HfRhPtAu in Pmmm by ML-r²SCAN -> absorption of a small sphere in water (400 to 700 nm) 6.7 μm²/μm³
CaAl$_{13}$ in Fm$\bar{3}$c by ML-r²SCAN -> absorption of a small sphere in water (400 to 700 nm) 5.2 μm²/μm³
Ga3TcN4 in Pmn21 by ML-r²SCAN -> absorption of a small sphere in water (400 to 700 nm) 8.0 μm²/μm³
La3PdIn3Sn2 in P-62m by ML-r²SCAN -> absorption of a small sphere in water (400 to 700 nm) 14 μm²/μm³
La5InSn3 in P63/mcm by ML-r²SCAN -> absorption of a small sphere in water (400 to 700 nm) 18 μm²/μm³
NbAgIn$_2$ in P4/mmm by ML-r²SCAN -> absorption of a small sphere in water (400 to 700 nm) 11 μm²/μm³
Y$_8$Co$_{13}$Ir$_3$ in R32 by ML-r²SCAN -> absorption of a small sphere in water (400 to 700 nm) 14 μm²/μm³
CuPd5 in Amm2 by ML-r²SCAN -> absorption of a small sphere in water (400 to 700 nm) 17 μm²/μm³
CoNb$_3$S$_6$ in P6$_3$22 by ML-r²SCAN -> absorption of a small sphere in water (400 to 700 nm) 7.1 μm²/μm³
Zr$_2$Au$_4$Zn$_3$Si in P$\bar{4}$m2 by ML-r²SCAN -> absorption of a small sphere in water (400 to 700 nm) 16 μm²/μm³
Ru$_2$Zr in Pnma by ML-r²SCAN -> absorption of a small sphere in water (400 to 700 nm) 8.9 μm²/μm³
ZrCoPtAu in Pmmm by ML-r²SCAN -> absorption of a small sphere in water (400 to 700 nm) 8.4 μm²/μm³